Machine-learning estimates for real and hypothetical materials

Ta (Im-3m), dilute Ir solute; ML-DFT (r2SCAN); enthalpy of solution from the pure element -1.91 eV
Rh (Fm-3m), dilute Ge solute; ML-DFT (r2SCAN); enthalpy of solution from the pure element -0.80 eV
body-centered tetragonal indium metal, Ti in dilute solid solution; ML-DFT (r2SCAN); enthalpy of solution from the pure element 0.28 eV
fcc metallic silver, Mn in dilute solid solution; ML-DFT (r2SCAN); enthalpy of solution from the pure element 0.21 eV